Output of a DFT surrogate for possibly hypothetical materials (not simulated directly):

According to ML-r²SCAN+rVV10 with HSE06 band edges, single-layer α-In₂Se₃ (tetrahedral In down)/CoSi₂(110) (remark: this method failed a lab check) has a Schottky barrier to the conduction band of 0.42 eV.
According to ML-r²SCAN+rVV10 with HSE06 band edges, monolayer WSSe (S side down) on Hf(0001) (remark: this method failed a lab check) has a Schottky barrier to the conduction band of 0.76 eV.
At the ML-r²SCAN+rVV10 with HSE06 band edges level, monolayer GeSe on Bi(01-12) (remark: this method failed a lab check) shows a Schottky barrier to the conduction band of 1.00 eV.
According to ML-r²SCAN+rVV10 with HSE06 band edges, single-layer TiS₃/TiN(110) (remark: this method failed a lab check) has a Schottky barrier to the conduction band of 0.16 eV.
At the ML-r²SCAN+rVV10 with HSE06 band edges level, single-layer GeSe/NbN(100) (remark: this method failed a lab check) shows a Schottky barrier to the conduction band of 0.46 eV.
At the ML-r²SCAN+rVV10 with HSE06 band edges level, single-layer MoSSe (S side down)/Sb(011̄2) (remark: this method failed a lab check) shows a Schottky barrier to the conduction band of 0.24 eV.
At the ML-r²SCAN+rVV10 with HSE06 band edges level, single-layer α-In₂Se₃ (octahedral In down)/ZrSiS (remark: this method failed a lab check) shows a Schottky barrier to the conduction band of -0.18 eV.
At the ML-r²SCAN+rVV10 with HSE06 band edges level, single-layer BiOBr/Ti₂CCl₂ (remark: this method failed a lab check) shows a Schottky barrier to the conduction band of -0.09 eV.
At the ML-r²SCAN+rVV10 with HSE06 band edges level, single-layer PdS₂/NbS₂ (remark: this method failed a lab check) shows a Schottky barrier to the conduction band of 1.66 eV.
According to ML-r²SCAN+rVV10 with HSE06 band edges, single-layer ZrS₂/TaS₂ (remark: this method failed a lab check) has a Schottky barrier to the conduction band of 1.03 eV.
According to ML-r²SCAN+rVV10 with HSE06 band edges, single-layer MoSSe (S side down)/IrO₂(110) (remark: this method failed a lab check) has a Schottky barrier to the conduction band of 1.15 eV.
According to ML-r²SCAN+rVV10 with HSE06 band edges, single-layer SnSe₂/VN(100) (remark: this method failed a lab check) has a Schottky barrier to the conduction band of 0.04 eV.